Learned estimates of DFT results for real and hypothetical materials (not first-principles results):

ML-r2SCAN gives Fe₄CoIr₇ (P3̄m1, #164) a Drude plasma energy ħΩ_p of 5.15 eV.

ML-r2SCAN gives Ta₃Re/amorphous zirconia, with 4.5 O/nm² at the interface (remark: a learned potential made the glass) a work of adhesion W_ad for rigid separation of 3.74 J/m^2.